Values estimated by a neural network for known or invented materials.

## AgSr2AlSe4 (102) [I-42m]
ML-r2SCAN+rVV10 results
E − E_VBM of occupied surface states: 0.187 eV

## RaNi3ScGaO7 [P63mc], (10-10) surface
ML-DFT-r2SCAN results
E − E_VBM of occupied surface states: 0.441 eV

## Y3SeThS7 (11-20) [P63]
ML-DFT-r2SCAN results
E − E_VBM of occupied surface states: 0.201 eV

## Sn4(La2O4)(VO4)2 (011) [P21/c]
ML-DFT-r2SCAN results
E − E_VBM of occupied surface states: 0.243 eV

## Ga2AlN3 (011) [Imm2]
ML-DFT-r2SCAN results
E − E_VBM of occupied surface states: 0.387 eV

## InScF6 (01-12) [R-3]
ML-r2SCAN+U results
E − E_VBM of occupied surface states: 1.27 eV

## B2Mo3O12 (010) [Pbcn]
ML-DFT-r2SCAN results
E − E_VBM of occupied surface states: 0.545 eV

## ZnAl2Se2S2 (100) [C2]
ML-DFT-r2SCAN results
E − E_VBM of occupied surface states: 1.00 eV

## SrLuAgSe3 (010) [Cmcm]
ML-DFT-r2SCAN results
E − E_VBM of occupied surface states: 0.216 eV

## CaAcCuSe2S (130) [Cmcm]
ML-DFT-r2SCAN results
E − E_VBM of occupied surface states: 0.219 eV

## HgZnO2 [Pna21], (100) surface
ML-DFT-r2SCAN results
E − E_VBM of occupied surface states: 0.202 eV

## Cu2HfF8 (011) [I222]
ML-DFT-r2SCAN results
E − E_VBM of occupied surface states: 0.445 eV

## GaCrF6 (0001) [R-3]
ML-r2SCAN+U results
E − E_VBM of occupied surface states: 1.11 eV

## cubic perovskite lanthanum gallate (110)
ML-DFT-r2SCAN results
E − E_VBM of occupied surface states: 0.198 eV

## AgIn5S8 (103) [P-42m]
ML-r2SCAN+rVV10 results
E − E_VBM of occupied surface states: 0.205 eV

## Li8TiO6 (11-20) [P63cm]
ML-DFT-r2SCAN results
E − E_VBM of occupied surface states: 0.458 eV

## YTeO4 [Cmm2], (111) surface
ML-DFT-r2SCAN results
E − E_VBM of occupied surface states: 0.399 eV

## Pb2SiN4 (010) [Pnma]
ML-DFT-r2SCAN results
E − E_VBM of occupied surface states: 0.158 eV

## Mg2HgGe6Se15 [I212121], (011) surface
ML-DFT-r2SCAN results
E − E_VBM of occupied surface states: 0.364 eV

## CrYbO3 (10-10) [P63/mmc]
ML-r2SCAN+U results
E − E_VBM of occupied surface states: 0.205 eV

## Ca3Al4O9 (010) [P-1]
ML-DFT-r2SCAN results
E − E_VBM of occupied surface states: 0.59 eV

## SrNbO2(AsO4) [P21/c], (001)-oriented surface
ML-DFT-r2SCAN results
E − E_VBM of occupied surface states: 0.270 eV

## CoTlTe (001) [Pbca]
ML-DFT-r2SCAN results
E − E_VBM of occupied surface states: 0.135 eV

## Al2VAsO8 (100) [I-42m]
ML-DFT-r2SCAN results
E − E_VBM of occupied surface states: 0.480 eV

## CaZrTeO6 (11-22) [P312]
ML-DFT-r2SCAN results
E − E_VBM of occupied surface states: 0.60 eV

## In2Cr3O12 (010) [Pbcn]
ML-DFT-r2SCAN results
E − E_VBM of occupied surface states: 0.83 eV

## Cu2TiO4 [P4322], (110) surface
ML-DFT-r2SCAN results
E − E_VBM of occupied surface states: 0.195 eV

## GdAgW2O8 (010) [C2/m]
ML-DFT-r2SCAN results
E − E_VBM of occupied surface states: 0.218 eV

## RbGaP2O7 (001) [P21/c]
ML-r2SCAN+U results
E − E_VBM of occupied surface states: 0.492 eV

## Ba2Sr(BO3)2 [R-3m], (0001) surface
ML-DFT-r2SCAN results
E − E_VBM of occupied surface states: 0.202 eV

## In7FeHg4Se16 (001) [I-4]
ML-r2SCAN+rVV10 results
E − E_VBM of occupied surface states: 0.243 eV

## Na3BeAlSi2O8 (001) [P21212]
ML-DFT-r2SCAN results
E − E_VBM of occupied surface states: 0.63 eV